compound & symmetry & method & result \\
\hline
B3Hf3ZrN8 & R-3m & ML-DFT (r2SCAN) & free-carrier plasma frequency 3.0 eV \\
intermetallic Mg$_{10}$AlCuAg$_{12}$ & No. 71 & ML-DFT (r2SCAN) & free-carrier plasma frequency 7.0 eV \\
HgSrGe$_{2}$ (mercury strontium germanide) & No. 8 & ML-r2SCAN+rVV10 & free-carrier plasma frequency 2.9 eV \\
CaScGaTe4Rh6 & Pnma & ML-DFT (r2SCAN) & free-carrier plasma frequency 2.5 eV \\
Nd2PS & P-3m1 & ML-r2SCAN+rVV10 & free-carrier plasma frequency 4.3 eV \\
ZrRuTe (zirconium ruthenium telluride) & No. 62 & ML-DFT (r2SCAN) & free-carrier plasma frequency 1.3 eV \\
intermetallic Ca$_{3}$ZnGa$_{2}$ & No. 123 & ML-DFT (r2SCAN) & free-carrier plasma frequency 5.9 eV \\
intermetallic Mg$_{4}$Ni$_{3}$In$_{8}$ & No. 115 & ML-DFT (r2SCAN) & free-carrier plasma frequency 5.5 eV \\
BiGeTa$_{6}$ & No. 129 & ML-DFT (r2SCAN) & free-carrier plasma frequency 3.4 eV \\
Pt2Te3 & R-3c & ML-DFT (r2SCAN) & free-carrier plasma frequency 3.4 eV \\
Mn$_{6}$N$_{5}$O & No. 189 & ML-DFT (r2SCAN) & r2SCAN plasma frequency 2.5 eV \\
SbRh6Pd3Si & P-6m2 & ML-DFT (r2SCAN) & free-carrier plasma frequency 3.4 eV \\
Zr5TaRu4 & P4/mmm & ML-DFT (r2SCAN) & free-carrier plasma frequency 4.0 eV \\
Sr2Ga & I4/mmm & ML-DFT (r2SCAN) & free-carrier plasma frequency 3.7 eV \\
Sr3Cd11 & Immm & ML-r2SCAN, from the Fermi surface & average Drude plasma frequency 4.2 eV \\
La3Rh2Pt & I4/m & ML-DFT (r2SCAN) & free-carrier plasma frequency 3.4 eV \\
intermetallic HfCo$_{4}$Sc$_{2}$In & No. 164 & ML-DFT (r2SCAN) & free-carrier plasma frequency 2.3 eV \\
La4Ni3Pt & F222 & ML-DFT (r2SCAN) & free-carrier plasma frequency 2.8 eV \\
intermetallic Ta$_{2}$CrIr$_{9}$ & No. 123 & ML-DFT (r2SCAN) & free-carrier plasma frequency 4.9 eV \\
YPdP (yttrium palladium phosphide) & No. 186 & ML-DFT (r2SCAN) & free-carrier plasma frequency 1.6 eV \\
intermetallic RhTl & No. 221 & ML-DFT (r2SCAN) & free-carrier plasma frequency 4.5 eV \\
La2Se & P-3m1 & ML-r2SCAN+rVV10 & free-carrier plasma frequency 2.6 eV \\
Ba$_{3}$Nb$_{2}$O$_{7}$ (barium niobium oxide) & No. 139 & ML-DFT (r2SCAN) & free-carrier plasma frequency 3.3 eV \\
Ge$_{3}$Mg$_{6}$RuSc$_{3}$Zn$_{22}$ & No. 164 & ML-DFT (r2SCAN) & free-carrier plasma frequency 3.5 eV \\